ML-r2SCAN+rVV10 gives MnPt(001)/Nb2GaC(0001) (remark: this method failed a lab check) a work of separation W_sep of 5.0 J m⁻².